orthorhombic HfPbO₄ (space group Cmmm), vacant O site
functional: ML-DD-RSH-CAM
remark: further charges may be stable
(0/−1) CTL above the VBM: 3.28 eV

monoclinic Ba(N₃)₂ (space group P2₁/m), C replacing N
functional: ML-r2SCAN with HSE06 band edges
remark: further charges may be stable
(0/−1) CTL above the VBM: 1.80 eV

orthorhombic TlCeS₂ (space group Pbcn), Cr replacing Ce
functional: ML-r2SCAN with HSE06 band edges
remark: further charges may be stable
(0/−1) CTL above the VBM: 1.41 eV

monoclinic Cu₂MgSnTeSe₃ (space group Cm), Cr replacing Te
functional: ML-r2SCAN+rVV10 with HSE06 band edges
remark: further charges may be stable
(0/−1) CTL above the VBM: 0.70 eV

monoclinic RbH₂PO₃ (space group P2₁/c), Be replacing O
functional: ML-r2SCAN with HSE06 band edges
remark: further charges may be stable
(0/−1) CTL above the VBM: 4.89 eV

hexagonal SrCaP₂ (space group P6̄2m), Si replacing P
functional: ML-r2SCAN+rVV10 with HSE06 band edges
remark: further charges may be stable
(0/−1) CTL above the VBM: 0.58 eV

rhombohedral SiAsTe₃ (space group R3̄), Sb replacing Te
functional: ML-r2SCAN+rVV10 with HSE06 band edges
remark: further charges may be stable
(0/−1) CTL above the VBM: 0.02 eV

cubic Tl₂Si₂S₇ (space group Fd3̄m), Ni replacing Tl
functional: ML-HSE
remark: further charges may be stable
(0/−1) CTL above the VBM: 0.52 eV

orthorhombic La₂W₃O₁₂ (space group Pbcn), La-on-W antisite
functional: ML-HSE
remark: further charges may be stable
(0/−1) CTL above the VBM: 3.11 eV

AgAlTe2 (space group I-42d), N on Te's site
functional: ML-HSE
remark: further charges may be stable
(0/−1) CTL above the VBM: 0.04 eV

monoclinic SrSi₂O₅ (space group C2/c), Cl replacing O
functional: ML-r2SCAN with HSE06 band edges
remark: further charges may be stable
(0/−1) CTL above the VBM: 5.40 eV

Ti2RhAlAs2 (space group Pm), As vacancy
functional: ML-DD-RSH-CAM
remark: further charges may be stable
(0/−1) CTL above the VBM: 0.71 eV

MgZnS2 (space group I-42d), Zn on S's site
functional: ML-DD-RSH-CAM
remark: further charges may be stable
(0/−1) CTL above the VBM: 4.16 eV

cubic AgRuF₆ (space group F4̄3m), Ru-on-F antisite
functional: ML-r2SCAN with HSE06 band edges
remark: further charges may be stable
(0/−1) CTL above the VBM: 2.40 eV

cubic Pb₂Lu₂O₇ (space group Fd3̄m), Mg replacing Lu
functional: ML-DD-RSH-CAM
remark: further charges may be stable
(0/−1) CTL above the VBM: 1.33 eV

InTe (space group R3m), Bi on Te's site
functional: ML-DD-RSH-CAM
remark: further charges may be stable
(0/−1) CTL above the VBM: 0.03 eV

tetragonal Zn₂GaPN₄ (space group I4̄), Li replacing Ga
functional: ML-r2SCAN with HSE06 band edges
remark: further charges may be stable
(0/−1) CTL above the VBM: 0.83 eV

Zn2TeS (space group P-4m2), Te on Zn's site
functional: ML-r2SCAN+rVV10 with HSE06 band edges
remark: further charges may be stable
(0/−1) CTL above the VBM: 1.32 eV

triclinic K₂GeSe₃ (space group P1̄), F replacing Se
functional: ML-r2SCAN+rVV10 with HSE06 band edges
remark: further charges may be stable
(0/−1) CTL above the VBM: 1.57 eV

monoclinic BaIn₂O₄ (space group P2₁/c), K replacing Ba
functional: ML-DD-RSH-CAM
remark: further charges may be stable
(0/−1) CTL above the VBM: 1.49 eV

tetragonal InAlSb₂ (space group P4̄m2), Sn replacing In
functional: ML-r2SCAN+rVV10 with HSE06 band edges
remark: further charges may be stable
(0/−1) CTL above the VBM: 1.22 eV

orthorhombic Zn₂SnO₄ (space group Cmmm), Fe replacing Zn
functional: ML-DD-RSH-CAM
remark: further charges may be stable
(0/−1) CTL above the VBM: 4.51 eV

monoclinic K₂Li₂ThS₄ (space group C2/m), Th-on-Li antisite
functional: ML-HSE
remark: further charges may be stable
(0/−1) CTL above the VBM: 3.52 eV

SrMg2S3 (space group P-3m1), Li on Mg's site
functional: ML-DD-RSH-CAM
remark: further charges may be stable
(0/−1) CTL above the VBM: 0.57 eV